Estimated by a model fitted to DFT

{"compound": "monoclinic zirconia", "system": "S(O)–Sn(Zr) center", "method": "ML-hybrid DFT (HSE06)", "binding energy (positive if they attract) (between neutral defects) [eV]": 0.64}
{"compound": "ferroelectric orthorhombic hafnium oxide", "system": "Al(Hf)–N(i) center", "method": "ML-predicted hybrid DFT (HSE06)", "binding energy (positive if they attract) (Al_Hf(-1) + N_i(+2) → Al_Hf–N_i(+1)) [eV]": 1.7}
{"compound": "wurtzite aluminum nitride", "system": "As(Al)–Be(i) center", "method": "ML-estimated hybrid DFT (HSE06)", "binding energy (positive if they attract) (As_Al(-2) + Be_i(0) → As_Al–Be_i(-2)) [eV]": 1.74}
{"compound": "4H-silicon carbide", "system": "Be(C)–Na(C) center", "method": "estimated hybrid DFT (HSE06)", "binding energy (positive if they attract) (Be_C(-1) + Na_C(0) → Be_C–Na_C(-1)) [eV]": 1.99}
{"compound": "α-Al2O3", "space_group": "R-3c", "system": "Ba on Al's site next to interstitial Na", "method": "surrogate hybrid DFT (HSE06)", "binding energy (positive if they attract) (Ba_Al(-1) + Na_i(+1) → Ba_Al–Na_i(0)) [eV]": 0.73}
{"compound": "diamond cubic Si", "space_group": "Fd-3m", "system": "interstitial N next to interstitial Na", "method": "ML-predicted hybrid DFT (HSE06)", "binding energy (positive if they attract) (N_i(-1) + Na_i(+1) → N_i–Na_i(0)) [eV]": 1.2}
{"compound": "wurtzite GaN", "space_group": "P63mc", "system": "Hf on Ga's site next to a vacancy of Ga", "method": "estimated hybrid DFT (HSE06)", "binding energy (positive if they attract) (Fermi level at the valence band's top) [eV]": -0.31}